Surrogate-model predictions

When ZnSnP2(110) with a CdSnP2(110) overlayer is calculated with ML-predicted r²SCAN+rVV10, the W_sep is 1.74 J m-2.

We ran ML-predicted r²SCAN+rVV10 on FeNi(001) with a Hf3Ge2(111) overlayer and found that its W_sep is 3.62 J m-2.

We ran ML-predicted r²SCAN+rVV10 on rhombohedral InSe(0001) with a SrGa2Te4(110) overlayer and found that its W_sep is 0.16 J m-2.

We ran ML-predicted r²SCAN+rVV10 on the anti-CdI2-type Ta2C(0001)–Ir(001) interface (remark: this method has passed no lab check, and failed one on pairs that react) and found that its W_sep is 7.35 J m-2.

When RbHoSe2(10-14) with a LaBr3(10-10) overlayer is calculated with ML-predicted r²SCAN+rVV10, the W_sep is 0.37 J m-2.

When TiRu(110) with a Cu(111) overlayer is calculated with ML-predicted r²SCAN+rVV10, the W_sep is 3.81 J m-2.

When CrB(111) with a CuSe2(010) overlayer is calculated with ML-predicted r²SCAN+rVV10, the W_sep is 1.62 J m-2.

We ran ML-predicted r²SCAN+rVV10 on Ga2AsP(001) [zincblende (100)] with a Sc2C(0001) overlayer (remark: this method failed a lab check: work of separation) and found that its W_sep is 2.56 J m-2.

We ran ML-predicted r²SCAN+rVV10 on Pnma Sb2S3(100) on Fm-3m K2SiF6(110) and found that its W_sep is 0.17 J m-2.

When Ar(100) with a cubic LaAlO3(100) overlayer is calculated with ML-predicted r²SCAN+rVV10, the W_sep is 0.18 J m-2.

When Pb(111) on Si2N2O(010) (sinoite structure) is calculated with ML-predicted r²SCAN+rVV10 (remark: this method failed its lab check), the W_sep is 0.82 J m-2.

When SrRuO3(100) with a NdPt2(110) overlayer is calculated with ML-predicted r²SCAN+rVV10, the W_sep is 3.71 J m-2.

We ran ML-predicted r²SCAN+rVV10 on Bi2SiO5(100) with a Cr5B3(001) overlayer (remark: this method failed a lab check: work of separation) and found that its W_sep is 4.04 J m-2.

We ran ML-predicted r²SCAN+rVV10 on P63/mmc WS2(0001) on R-3m NaInS2(10-14) and found that its W_sep is 0.29 J m-2.

When OsSi(100) with a MgSc2S4(100) overlayer is calculated with ML-predicted r²SCAN+rVV10, the W_sep is 1.47 J m-2.

We ran ML-predicted r²SCAN+rVV10 on PbS(111) with an Y5Ge3(0001) overlayer (remark: this method failed a lab check: work of separation) and found that its W_sep is 2.11 J m-2.

We ran ML-predicted r²SCAN+rVV10 on MgB4(101) with an AlSb(110) overlayer and found that its W_sep is 1.47 J m-2.

We ran ML-predicted r²SCAN+rVV10 on the rock salt-type TiN(001)–Be(0001) interface (remark: this method has passed no lab check, and failed one on pairs that react) and found that its W_sep is 1.69 J m-2.

When InGaO3(0001) with a MgAl2C2(0001) overlayer is calculated with ML-predicted r²SCAN+rVV10, the W_sep is 1.53 J m-2.

We ran ML-predicted r²SCAN+rVV10 on Ba2ZnAs2(010) with an Y2GeO5(10-1) overlayer and found that its W_sep is 1.09 J m-2.

We ran ML-predicted r²SCAN+rVV10 on Pm-3m LuPd(100) on Fm-3m Al(110) and found that its W_sep is 2.9 J m-2.

When Pm-3m Ti3InN(100) on Fm-3m MgSe(100) is calculated with ML-predicted r²SCAN+rVV10 (remark: this method failed a lab check: work of separation), the W_sep is 1.12 J m-2.

We ran ML-predicted r²SCAN+rVV10 on Sr4As2O(001) with a SrS(100) overlayer and found that its W_sep is 0.5 J m-2.

We ran ML-predicted r²SCAN+rVV10 on LaRhO3(001) with a Ca4Sb2O(001) overlayer and found that its W_sep is 1.44 J m-2.

When TmMg(110) with a BiTi8O7(010) overlayer is calculated with ML-predicted r²SCAN+rVV10, the W_sep is 2.3 J m-2.

We ran ML-predicted r²SCAN+rVV10 on Pm-3m SrHg(110) on P-3m1 CaMg2As2(0001) (remark: this method failed a lab check: work of separation) and found that its W_sep is 0.93 J m-2.

When ZnSnF6(01-12) with a Cu3Al(100) overlayer is calculated with ML-predicted r²SCAN+rVV10 (remark: this method failed a lab check: work of separation), the W_sep is 0.5 J m-2.

We ran ML-predicted r²SCAN+rVV10 on Pm-3n V3Sn(111) on P63/mmc Dy(0001) and found that its W_sep is 3.16 J m-2.

We ran ML-predicted r²SCAN+rVV10 on Cu2SiS3(010) with a ZnSnAs2(110) overlayer and found that its W_sep is 0.49 J m-2.

We ran ML-predicted r²SCAN+rVV10 on I4/mmm Sr3Ti2O7(001) on Fm-3m KCl(100) and found that its W_sep is 0.34 J m-2.

We ran ML-predicted r²SCAN+rVV10 on SrMg2As2(0001) with a Sb(0001) overlayer (remark: this method failed a lab check: work of separation) and found that its W_sep is 0.61 J m-2.

We ran ML-predicted r²SCAN+rVV10 on Fm-3m HoS(100) on P4/mbm V3B2(100) and found that its W_sep is 2.36 J m-2.